According to ML-r²SCAN+rVV10, AgCo2GaTe4 (I-42m, #121) (temp. 300 K) has a lattice thermal conductivity κ_l in the absence of isotopic disorder of 4 W m⁻¹ K⁻¹.
At the ML-DFT-r2SCAN level, Ca10H9I8P (I222, #23) (temp. 300 K) shows a lattice thermal conductivity κ_l in the absence of isotopic disorder of 1.1 W m⁻¹ K⁻¹.
According to ML-DFT-r2SCAN, SnCrO2F (P21/m) (at 300 K) has a lattice thermal conductivity κ_l in the absence of isotopic disorder of 8 W m⁻¹ K⁻¹.
According to ML-DFT-r2SCAN, H27C20N5Cl2O4 (P-1, #2) (temp. 300 K) has a lattice thermal conductivity κ_l in the absence of isotopic disorder of 1.2 W m⁻¹ K⁻¹.
According to ML-r²SCAN+U, Ta2V3Ge2Pt4WO21 (C2) (at 300 K) has a lattice thermal conductivity κ_l in the absence of isotopic disorder of 6 W m⁻¹ K⁻¹.
According to ML-DFT-r2SCAN, KO4YZn2 (R-3m, #166) (temperature: 300) has a direction-averaged phonon thermal conductivity of the isotopically pure crystal at 300 K from the Boltzmann transport equation with r2SCAN of 11 W m⁻¹ K⁻¹.
According to ML-r²SCAN+rVV10, ordered Ba0.5Sr0.5YAgTe2Se (Cmcm, #63) has a direction-averaged phonon thermal conductivity of the isotopically pure crystal at 300 K from the Boltzmann transport equation with r2SCAN of 1.3 W m⁻¹ K⁻¹.
At the ML-DFT-r2SCAN level, AlCr4NiS8 (F-43m, #216) (temp. 300 K) shows a lattice thermal conductivity κ_l in the absence of isotopic disorder of 15 W m⁻¹ K⁻¹.
At the ML-DFT-r2SCAN level, Ag2GeHgTe4 (Pc, #7) (temperature: 300) shows a direction-averaged phonon thermal conductivity of the isotopically pure crystal at 300 K from the Boltzmann transport equation with r2SCAN of 0.4 W m⁻¹ K⁻¹.
At the ML-r²SCAN+rVV10 level, AlCdSSb (R3m, #160) shows a direction-averaged phonon thermal conductivity of the isotopically pure crystal at 300 K from the Boltzmann transport equation with r2SCAN of 10 W m⁻¹ K⁻¹.
At the ML-DFT-r2SCAN level, ordered BeGeSb0.5P1.5 (C2, #5) shows a direction-averaged phonon thermal conductivity of the isotopically pure crystal at 300 K from the Boltzmann transport equation with r2SCAN of 42 W m⁻¹ K⁻¹.
At the ML-DFT-r2SCAN level, Ga2N4ZnZr (P3m1, #156) shows a direction-averaged phonon thermal conductivity of the isotopically pure crystal at 300 K from the Boltzmann transport equation with r2SCAN of 20 W m⁻¹ K⁻¹.
According to ML-DFT-r2SCAN, ordered K0.5Na0.375Li0.125NdS2 (C222_1, #20) (temp. 300 K) has a lattice thermal conductivity κ_l in the absence of isotopic disorder of 1.6 W m⁻¹ K⁻¹.
At the ML-DFT-r2SCAN level, Na5AlO4 (Pbca) (temperature: 300) shows a direction-averaged phonon thermal conductivity of the isotopically pure crystal at 300 K from the Boltzmann transport equation with r2SCAN of 2.4 W m⁻¹ K⁻¹.
According to ML-r²SCAN+rVV10, Li2MgSe4Si (I-4, #82) (temp. 300 K) has a lattice thermal conductivity κ_l in the absence of isotopic disorder of 7 W m⁻¹ K⁻¹.
At the ML-DFT-r2SCAN level, Ga4Sb2SiTe (Pccm, #49) (temperature: 300) shows a direction-averaged phonon thermal conductivity of the isotopically pure crystal at 300 K from the Boltzmann transport equation with r2SCAN of 11 W m⁻¹ K⁻¹.
According to ML-r²SCAN+rVV10, nickel gallium sulfide (C2, #5) has a direction-averaged phonon thermal conductivity of the isotopically pure crystal at 300 K from the Boltzmann transport equation with r2SCAN of 12 W m⁻¹ K⁻¹.
According to ML-DFT-r2SCAN, O6SbSmSr2 (Pbcn, #60) (temp. 300 K) has a lattice thermal conductivity κ_l in the absence of isotopic disorder of 2.4 W m⁻¹ K⁻¹.
At the ML-r²SCAN+rVV10 level, K2Te2Zn (Ibam, #72) shows a direction-averaged phonon thermal conductivity of the isotopically pure crystal at 300 K from the Boltzmann transport equation with r2SCAN of 1.1 W m⁻¹ K⁻¹.
According to ML-DFT-r2SCAN, TaBO4 (I41/amd) has a direction-averaged phonon thermal conductivity of the isotopically pure crystal at 300 K from the Boltzmann transport equation with r2SCAN of 44 W m⁻¹ K⁻¹.
At the ML-DFT-r2SCAN level, BiGeO6Sb (P-31c, #163) shows a direction-averaged phonon thermal conductivity of the isotopically pure crystal at 300 K from the Boltzmann transport equation with r2SCAN of 6 W m⁻¹ K⁻¹.
At the ML-r²SCAN+rVV10 level, CdLi2Se4Si (Pmn2_1, #31) (temp. 300 K) shows a lattice thermal conductivity κ_l in the absence of isotopic disorder of 3 W m⁻¹ K⁻¹.
According to ML-DFT-r2SCAN, Hf3N4 (Immm) (at 300 K) has a lattice thermal conductivity κ_l in the absence of isotopic disorder of 16 W m⁻¹ K⁻¹.
According to ML-r²SCAN+U, Sr7MgCu19O27 (P1) (at 300 K) has a lattice thermal conductivity κ_l in the absence of isotopic disorder of 3 W m⁻¹ K⁻¹.